| crystal | space group | theory | remark | result |
|---|---|---|---|---|
| CuZn(110) deposited on B-ended CuAl2-type Mo2B(001) | - | ML-r2SCAN+rVV10 | this method failed a lab check | interfacial work of separation 3.2 J/m^2 |
| Sr6ScInAs3P3 | Pnma | ML-DFT (r2SCAN) | - | mean κ_lat at 300 K with no phonon–isotope scattering (r2SCAN phonon BTE) 1.6 W m-1 K-1 |